Calculated results with some random noise added

{"compound": "monoclinic zirconia", "system": "N(O)-V(O) complex", "method": "approximate HSE06", "remark": "N_O–v_O(+6) may not be converged", "binding energy (positive if they attract) (N_O(+4) + v_O(+2) → N_O–v_O(+6)) [eV]": -0.88}
{"compound": "monoclinic hafnium oxide", "system": "N(O)-Cu(i) complex", "method": "approximate HSE06", "remark": "N_O–Cu_i(+5) may not be converged; the host may rearrange around N_O(+3)", "binding energy (positive if they attract) (N_O(+3) + Cu_i(+2) → N_O–Cu_i(+5)) [eV]": -1.18}
{"compound": "ZB gallium arsenide", "system": "Mg(Ga)-Si(Ga) complex", "method": "approximate HSE06", "binding energy (positive if they attract) (Fermi level at mid-gap) [eV]": 0.55}
{"compound": "hexagonal gallium nitride", "system": "S(N)-Sn(Ga) complex", "method": "approximate HSE06", "binding energy (positive if they attract) (between neutral defects) [eV]": -0.14}
{"compound": "argutite (germanium dioxide)", "system": "As(Ge)-V(Ge) complex", "method": "approximate HSE06", "remark": "As_Ge–v_Ge can rearrange into a lower defect; v_Ge(-4) may not be converged; v_Ge can rearrange into a lower defect", "binding energy (positive if they attract) (Fermi level at the conduction band's bottom) [eV]": 1.34}
{"compound": "4H-silicon carbide", "system": "F(C)-V(Si) complex", "method": "approximate HSE06", "remark": "v_Si can rearrange into a lower defect", "binding energy (positive if they attract) (F_C(+1) + v_Si(-3) → F_C–v_Si(-2)) [eV]": 4.43}
{"compound": "diamond-cubic Ge", "space_group": "Fd-3m", "system": "S on Ge's site next to interstitial F", "method": "approximate HSE06", "binding energy (positive if they attract) (Fermi level at the conduction band's bottom) [eV]": 0.29}
{"compound": "zirconium silicate", "space_group": "I41/amd", "system": "P(Si)-V(O) complex", "method": "approximate HSE06", "binding energy (positive if they attract) (P_Si(+1) + v_O(-1) → P_Si–v_O(0)) [eV]": 1.17}
{"compound": "zinc-blende SiGe", "space_group": "F-43m", "system": "C on Si's site next to Ga on Si's site, an ordered alloy", "method": "approximate HSE06", "remark": "C_Si–Ga_Si(-1) can rearrange into a lower defect; C_Si(0) can rearrange into a lower defect", "binding energy (positive if they attract) (C_Si(0) + Ga_Si(-1) → C_Si–Ga_Si(-1)) [eV]": 0.07}
{"compound": "bixbyite indium oxide", "space_group": "Ia-3", "system": "O(i)-O(i) complex", "method": "approximate HSE06", "binding energy (positive if they attract) (between neutral defects) [eV]": 0.72}
{"compound": "alpha-quartz silica", "space_group": "P3221", "system": "B(Si)-Hf(Si) complex", "method": "approximate HSE06", "binding energy (positive if they attract) (B_Si(0) + Hf_Si(0) → B_Si–Hf_Si(0)) [eV]": 0.71}
{"compound": "wurtzite ZnO", "space_group": "P63mc", "system": "F on O's site next to N on O's site", "method": "approximate HSE06", "remark": "F_O–N_O(+5) has rearranged away from the named sites; F_O–N_O(+5) may not be converged; the host may rearrange around N_O(+3)", "binding energy (positive if they attract) (Fermi level at the valence band's top) [eV]": -1.28}
{"compound": "HZO", "space_group": "Pc", "system": "Mg(Hf)-N(O) complex, an ordered alloy", "method": "approximate HSE06", "remark": "the host may rearrange around N_O(+5); N_O(+5) may not be converged", "binding energy (positive if they attract) (Mg_Hf(-2) + N_O(+5) → Mg_Hf–N_O(+3)) [eV]": 3.55}
{"compound": "alpha-alumina", "space_group": "R-3c", "system": "Ga(Al)-Ti(Al) complex", "method": "approximate HSE06", "binding energy (positive if they attract) (between neutral defects) [eV]": 0.35}
{"compound": "2H-tungsten diselenide", "system": "O(Se)-O(Se) complex", "method": "approximate HSE06", "binding energy (positive if they attract) (O_Se(0) + O_Se(0) → O_Se–O_Se(0)) [eV]": 0.58}
{"compound": "diamond cubic Si", "space_group": "Fd-3m", "system": "Sb on Si's site next to interstitial Cl", "method": "approximate HSE06", "binding energy (positive if they attract) (Sb_Si(+1) + Cl_i(0) + e⁻ → Sb_Si–Cl_i(0)) [eV]": 0.83}
{"compound": "antiferrodistortive strontium titanate", "system": "Al(Ti)-V(O) complex", "method": "approximate HSE06", "remark": "sensitive to the host's soft mode; the perfect host can distort, which the reference lacks", "binding energy (positive if they attract) (Al_Ti(0) + v_O(+2) → Al_Ti–v_O(+2)) [eV]": 0.53}
{"compound": "h-BN", "space_group": "P63/mmc", "system": "N on B's site next to O on N's site", "method": "approximate HSE06", "binding energy (positive if they attract) (N_B(0) + O_N(+1) → N_B–O_N(+1)) [eV]": 0.58}
{"compound": "rhombohedral lanthanum aluminate", "system": "N(O)-Sr(La) complex", "method": "approximate HSE06", "remark": "the host may rearrange around N_O–Sr_La(+1); the host may rearrange around N_O(+2)", "binding energy (positive if they attract) (N_O(+2) + Sr_La(-1) → N_O–Sr_La(+1)) [eV]": 0.44}
{"compound": "C", "space_group": "Fd-3m", "system": "Be on C's site next to Mg on C's site", "method": "approximate HSE06", "binding energy (positive if they attract) (Be_C(0) + Mg_C(+1) → Be_C–Mg_C(+1)) [eV]": 5.52}
{"compound": "B1 magnesium oxide", "system": "B(Mg)-Ti(Mg) complex", "method": "approximate HSE06", "remark": "B_Mg–Ti_Mg can rearrange into a lower defect", "binding energy (positive if they attract) (Fermi level at mid-gap) [eV]": -0.32}
{"compound": "wurtzite AlN", "space_group": "P63mc", "system": "Ti on Al's site next to Y on Al's site", "method": "approximate HSE06", "binding energy (positive if they attract) (between neutral defects) [eV]": 0.06}
{"compound": "zinc-blende InP", "space_group": "F-43m", "system": "Be on In's site next to P on In's site", "method": "approximate HSE06", "binding energy (positive if they attract) (Fermi level at the valence band's top) [eV]": -0.02}
{"compound": "monoclinic gallium oxide", "system": "C(O)-In(Ga) complex", "method": "approximate HSE06", "binding energy (positive if they attract) (C_O(-2) + In_Ga(0) → C_O–In_Ga(-2)) [eV]": -0.1}